Surrogate-model predictions

## Fe2B(211) (I4/mcm)/YPt2(100) (Fd-3m) interface
ML-predicted r2SCAN+rVV10 results
work of separation: 3.2 J/m²

## GaP(111)B (F-43m)/SnSe2(0001) (P-3m1) interface
ML-predicted r2SCAN+rVV10 results
work of separation: 0.5 J/m²

## Cs2S(001) (Pnma)/MgSiAs2(110) (I-42d) interface
ML-predicted r2SCAN+rVV10 results
work of separation: 0.5 J/m²

## Bi(0001) (R-3m)/RbYS2(0001) (R-3m) interface
ML-predicted r2SCAN+rVV10 results
remark: this method failed a lab check: work of separation
work of separation: 0.2 J/m²

## Nb3Pt(100) (Pm-3n)/LaRh(010) (Cmcm) interface
ML-predicted r2SCAN+rVV10 results
work of separation: 2.8 J/m²

## Ta(111) (Im-3m)/Pt2Si(100) (I4/mmm) interface
ML-predicted r2SCAN+rVV10 results
work of separation: 4.6 J/m²

## PtTe2(0001) (P-3m1)/CuRhO2(10-14) (R-3m) interface
ML-predicted r2SCAN+rVV10 results
remark: this method failed a lab check: work of separation
work of separation: 0.8 J/m²

## Sm(0001) (P63/mmc)/PbSe(111) (Fm-3m) interface
ML-predicted r2SCAN+rVV10 results
remark: this method failed a lab check: work of separation
work of separation: 1.9 J/m²

## P3121 GeO2(10-10) on Pnna BiTaO4(010)
ML-predicted r2SCAN+rVV10 results
work of separation: 1.2 J/m²

## Na(110) deposited on TaN(11−20) (ε-TaN type)
ML-predicted r2SCAN+rVV10 results
remark: this method has passed no lab check, and failed one on pairs that react
work of separation: 1.3 J/m²

## Fd-3m HfMo2(111) on P4/nmm SmSF(001)
ML-predicted r2SCAN+rVV10 results
remark: this method failed a lab check: work of separation
work of separation: 2.5 J/m²

## ZrW2(110) (Fd-3m)/La2Hf2O7(110) (Fd-3m) interface
ML-predicted r2SCAN+rVV10 results
remark: this method failed a lab check: work of separation
work of separation: 1.6 J/m²

## WC(10-10) (P-6m2)/As2Te3(201) (C2/m) interface
ML-predicted r2SCAN+rVV10 results
remark: this method failed a lab check: work of separation
work of separation: 0.7 J/m²

## BeO(0001)A (P63mc)/Rb2PtC2(11-20) (P-3m1) interface
ML-predicted r2SCAN+rVV10 results
work of separation: 0.9 J/m²

## Pd(001) on HfSi2(101) (C49 structure)
ML-predicted r2SCAN+rVV10 results
remark: this method has passed no lab check, and failed one on pairs that react
work of separation: 4.4 J/m²

## LiF(100) (Fm-3m)/InGaAs2(112) (P-4m2) [zincblende (110)] interface
ML-predicted r2SCAN+rVV10 results
work of separation: 0.2 J/m²

## C2/c Ta6S(001) on Pnnm FeAs2(010)
ML-predicted r2SCAN+rVV10 results
remark: this method failed a lab check: work of separation
work of separation: 3.2 J/m²

## WC(10-11) (P-6m2)/FeB(001) (Pnma) interface
ML-predicted r2SCAN+rVV10 results
work of separation: 4 J/m²

## PdSi(011) (Pnma)/Nb3Sn(110) (Pm-3n) interface
ML-predicted r2SCAN+rVV10 results
work of separation: 4.1 J/m²

## NiAs(10-11) (P63/mmc)/ZrCoBi(100) (F-43m) interface
ML-predicted r2SCAN+rVV10 results
remark: this method failed a lab check: work of separation
work of separation: 2.4 J/m²

## NbSi2(10-10) (P6222)/K2Te(110) (Fm-3m) interface
ML-predicted r2SCAN+rVV10 results
remark: this method failed a lab check: work of separation
work of separation: 0.9 J/m²

## Au(111) on LaAlO3(10−10) (rhombohedral perovskite structure)
ML-predicted r2SCAN+rVV10 results
remark: this method failed a lab check: a work of adhesion's change between two substrates
work of separation: 0.7 J/m²

## TaN(100) (Fm-3m)/Cu3Ge(100) (Pmmn) interface
ML-predicted r2SCAN+rVV10 results
work of separation: 2.1 J/m²

## Sc2C(01-11) (P-3m1)/BaPd(010) (Cmcm) interface
ML-predicted r2SCAN+rVV10 results
work of separation: 1.1 J/m²

## I4/mcm CoSn2(101) on Pm-3m YPt3(100)
ML-predicted r2SCAN+rVV10 results
work of separation: 3 J/m²

## NiAl(110) (Pm-3m)/NbN(10-12) (P-6m2) interface
ML-predicted r2SCAN+rVV10 results
work of separation: 3.3 J/m²

## IrO2(101) (P42/mnm)/Y4C5(110) (Pbam) interface
ML-predicted r2SCAN+rVV10 results
work of separation: 3.2 J/m²

## ZrB2(10-11) (P6/mmm)/NaMgF3(001) (Pnma) interface
ML-predicted r2SCAN+rVV10 results
remark: this method failed a lab check: work of separation
work of separation: 1.1 J/m²

## In(001) (I4/mmm)/Ga2O3(01-12) (R-3c) interface
ML-predicted r2SCAN+rVV10 results
remark: this method failed a lab check: work of separation
work of separation: 0.9 J/m²

## P4/mmm MnGa(001) on I4/mmm Ba2HfS4(001)
ML-predicted r2SCAN+rVV10 results
remark: this method failed a lab check: work of separation
work of separation: 1.1 J/m²

## Al(111) (Fm-3m)/KErTe2(10-14) (R-3m) interface
ML-predicted r2SCAN+rVV10 results
remark: this method failed a lab check: work of separation
work of separation: 0.6 J/m²

## Pd(100) (Fm-3m)/CuAlS2(110) (I-42d) interface
ML-predicted r2SCAN+rVV10 results
remark: this method failed a lab check: work of separation
work of separation: 1.8 J/m²